Estimates for ideal, clean interfaces

Q: What does ML-estimated r2SCAN+rVV10 give for the ruthenium diboride (100) [Pmmn]/ScNi2(111) [Fd-3m] interface?
A: The work of separation is 4.46 J/m2.

Task: estimate the ML-estimated r2SCAN+rVV10 result for the ruthenium diboride (110) [Pmmn]/La2TiO5(100) [Pnma] interface (remark: this method failed a lab check: work of separation).
Answer: work of separation 2.08 J/m2

Task: estimate the ML-estimated r2SCAN+rVV10 result for Pm-3m TbMg(100) on C2/c Bi2Ti4O11(100) (remark: this method failed a lab check: work of separation).
Answer: work of separation 2.96 J/m2

Task: estimate the ML-estimated r2SCAN+rVV10 result for the sodium(110)–tantalum nitride (10−10) (tungsten carbide type) interface (remark: this method has passed no lab check, and failed one on pairs that react).
Answer: work of separation 1.36 J/m2

Q: What does ML-estimated r2SCAN+rVV10 give for the V2B3(010) [Cmcm]/tantalum nitride (100) [Fm-3m] interface?
A: The work of separation is 6.03 J/m2.

Task: estimate the ML-estimated r2SCAN+rVV10 result for P-6m2 MoP(0001) on P-3m1 Cs2PtC2(10-10) (remark: this method failed a lab check: work of separation).
Answer: work of separation 0.89 J/m2

Q: What does ML-estimated r2SCAN+rVV10 give for F-43m LiAlGe(110) on R-3m LaSb5O12(10-14)?
A: The work of separation is 1.7 J/m2.

Q: What does ML-estimated r2SCAN+rVV10 give for the Ag2BaSnSe4(010) [I222]/CaCd2Sb2(0001) [P-3m1] interface?
A: The work of separation is 0.36 J/m2.

Q: What does ML-estimated r2SCAN+rVV10 give for the zinc selenide (111)A [F-43m]/barium trisulfide (100) [P-421m] interface?
A: The work of separation is 0.71 J/m2.

Q: What does ML-estimated r2SCAN+rVV10 give for the Cu2HgGeS4(001) [I-42m]/hafnium oxide (001) [P42/nmc] interface?
A: The work of separation is 0.43 J/m2.

Q: What does ML-estimated r2SCAN+rVV10 give for R-3m Bi3Se4(0001) on R-3m PdCoO2(01-15)?
A: The work of separation is 1.68 J/m2.

Q: What does ML-estimated r2SCAN+rVV10 give for the neodymium monotelluride (100) [Fm-3m]/potassium tetrafluoroaluminate (001) [P4/mbm] interface (remark: this method failed a lab check: work of separation)?
A: The work of separation is 0.21 J/m2.